Learned estimates of DFT results for materials that may not exist (not first-principles results).

amorphous Ti89Sc11 oxynitride with 25% N / ML-DFT-r2SCAN (remark: a learned potential made the glass) / static relative permittivity: 33.8
1L α-In2Se3 (octahedral In down)/Td-WTe2 / ML-r²SCAN+rVV10 with HSE06 band edges (remark: this method failed a lab check) / n-type SBH: -0.20 eV
a-Si0.65Y0.35OxNy (N/(N+O) = 0.5) / ML-r²SCAN with HSE06's shift (remark: a learned potential made the glass; this method failed a lab check) / estimated Tauc-plot optical bandgap: 4.49 eV
CuMg4 (P4/mbm), (101) surface plane / ML-DFT-r2SCAN / workfunction: 3.72 eV
F-43m BeSe(110) on Fd-3m Si(110) / ML-r²SCAN+rVV10 with HSE06 band edges / hole barrier from BeSe into Si: -1.36 eV
AgGe (Cmcm) / ML-DFT-r2SCAN / room-temperature resistivity: 17.8 μΩ cm
Ga3Pd5 (Pbam), Ga_Pd–Pd_Ga double antisite, charge: 0 / ML-DFT-r2SCAN / defect formation energy E_form of a closely spaced antisite pair: 1.24 eV
a-TiO2-HfO2-PbO (39 mol% HfO2 and 8 mol% PbO, balance TiO2) / ML-r²SCAN with HSE06's shift (remark: a learned potential made the glass; this method failed a lab check) / estimated Tauc-plot optical bandgap: 4.01 eV